Approximate values: calculated results with some random noise added.

In the approximate HSE06 description of the Si_{Sb}–V_{Ga} complex in GaSb (remark: Si_Sb–v_Ga can rearrange into a lower defect), the binding energy of the complex (Fermi level at the valence band maximum, positive means attraction) is 0.08 eV.
Turning to the F_{O}–Zr_{Y} complex in cubic Y₂O₃, the approximate PBE0 binding energy of the complex (F_{O}⁺¹ + Zr_{Y}⁺¹ ⇌ (F_{O}-Zr_{Y})⁺², positive means attraction) amounts to about -0.2 eV.
Entry for C on O's site next to a vacancy of O in HfZrO4 (Pc, an ordered alloy) (remark: the host may rearrange around C_O(+4)): approximate HSE06 binding energy of the complex (Fermi level in the middle of the gap, positive means attraction) = about 0.5 eV.
System: the Al_{Zn}–Na_{Zn} complex in ZnO (remark: a level of Na_Zn may be missing); functional: approximate PBE0; binding energy of the complex (Al_{Zn}⁺¹ + Na_{Zn}⁻¹ ⇌ (Al_{Zn}-Na_{Zn})⁰, positive means attraction): 0.32 eV.
The approximate HSE06 result for the binding energy of the complex (Al_{Hf}⁰ + La_{Zr}⁺¹ ⇌ (Al_{Hf}-La_{Zr})⁺¹, positive means attraction) of the Al_{Hf}–La_{Zr} complex in monoclinic ordered Hf₀.₅Zr₀.₅O₂ (Pc, #7, alloy in an ordered configuration) (remark: the host may rearrange around Al_Hf–La_Zr(+1); a lower state of Al_Hf–La_Zr(+1) may be missing; Al_Hf–La_Zr can rearrange into a lower defect; the host may rearrange around La_Zr(+1)) is 1.77 eV.
Going by approximate r2SCAN, the binding energy of the complex (Si_{Al}⁺¹ + V_{Al}⁻¹ ⇌ (Si_{Al}-V_{Al})⁰, positive means attraction) for the Si_{Al}–V_{Al} complex in AlAs (remark: Si_Al–v_Al can rearrange into a lower defect; v_Al can rearrange into a lower defect) should be 0.78 eV.
Within the approximate r2SCAN approximation, the binding energy of the complex (Al_{Ga}⁰ + Fe_{Ga}⁰ ⇌ (Al_{Ga}-Fe_{Ga})⁰, positive means attraction) for the Al_{Ga}–Fe_{Ga} complex in beta-Ga₂O₃ takes the value 0.4 eV.
Approximate HSE06 binding energy of the complex (Fermi level at the conduction band minimum, positive means attraction) for the Zr_{Si}–Liᵢ complex in quartz (SiO₂) (P3₂21, #154) (remark: the host may rearrange around Zr_Si–Li_i(-1); the host may rearrange around Li_i(-1)): 0.9 eV.
This section concerns the Hf_{Si}–Kᵢ complex in α-quartz SiO₂, whose binding energy of the complex (Fermi level in the middle of the gap, positive means attraction) in approximate HSE06 is about 0.06 eV.
Modelling Mg on Ga's site next to S on O's site in beta-Ga2O3 (C2/m) with approximate PBE0, one finds that the binding energy of the complex (Mg_{Ga}⁻¹ + S_{O}⁺² ⇌ (Mg_{Ga}-S_{O})⁺¹, positive means attraction) is about 1.00 eV.
The binding energy of the complex (C_{O}⁻¹ + V_{O}⁰ ⇌ (C_{O}-V_{O})⁻¹, positive means attraction) obtained with approximate PBE0 for the C_{O}–V_{O} complex in α-quartz SiO₂ (P3₂21, #154) (remark: C_O–v_O(-1) has rearranged away from the named sites) is about 2.1 eV.
The binding energy of the complex (Mg_{Si}⁻² + S_{O}⁰ ⇌ (Mg_{Si}-S_{O})⁻², positive means attraction) for the Mg_{Si}–S_{O} complex in α-quartz SiO₂ (P3₂21, #154), according to approximate HSE06, is 0.49 eV.
The approximate r2SCAN result for the binding energy of the complex (Al_{Ga}⁰ + V_{Ga}⁺¹ ⇌ (Al_{Ga}-V_{Ga})⁺¹, positive means attraction) of Al on Ga's site next to a vacancy of Ga in wurtzite GaN (P63mc) is about 0.28 eV.
For Ga on Al's site next to Zn on Al's site in wurtzite AlN (P63mc), the binding energy of the complex (Ga_{Al}⁰ + Zn_{Al}⁻¹ ⇌ (Ga_{Al}-Zn_{Al})⁻¹, positive means attraction) expected from approximate PBE0 is 0.3 eV.
Based on approximate r2SCAN, the binding energy of the complex (Ca_{Ga}⁻¹ + Cd_{Ga}⁻¹ ⇌ (Ca_{Ga}-Cd_{Ga})⁻², positive means attraction) for the Ca_{Ga}–Cd_{Ga} complex in GaN is estimated at about -0.42 eV.
